YScZn4 in P4/mmm by ML-r²SCAN => compression modulus 78 GPa
La6ZnAs6Pd6 in Pmn2_1, #31 by ML-r2SCAN+rVV10 => shear modulus 40 GPa
phosphorus hafnium titanium oxide glass (P0.61Hf0.27Ti0.12O2.305) by ML-r2SCAN+rVV10 (remark: a learned potential made the glass) => volumetric mass density 4.1 g/cm3
Ta2O5 in C2/m, F on O's site by ML-DD-RSH-CAM (remark: further charges may be stable) => ε(+/0) − Ev 5.0 eV
WAlGe in P3212, (11-22) surface by ML-DFT-LDA => work function φ 4.7 eV
HgP2 in P2_1/c, #14, W atom occupying a Hg lattice site by ML-r2SCAN+rVV10 with HSE06 band edges (remark: further charges may be stable) => ε(0/-) − Ev 0.8 eV
CdVZrPO8 in I-4m2, #119, H in an interstitial position by ML-HSE (remark: further charges may be stable) => ε(+/0) − Ev 2.6 eV
CuBa2Si in R3m, #160 by ML-r²SCAN => electron-phonon resistivity at 300 K 62 μΩ cm
Al2O3 with a PtIr metal gate by ML-r²SCAN (remark: a learned potential made the glass) => W_sep (unrelaxed) 1.2 J/m2
Sc(0001) on BaF2(111) (fluorite structure) by ML-r2SCAN+rVV10 (remark: this method failed a lab check) => separation work 0.8 J/m2
TiHfNa10As6 in P2_1/c, #14, Ge atom occupying an As lattice site by ML-HSE (remark: further charges may be stable) => ε(+/0) − Ev 0.2 eV
amorphous Mg38Nb33W16Zr13 oxide by ML-r2SCAN+rVV10 (remark: a learned potential made the glass) => ΔEf -2.9 eV/atom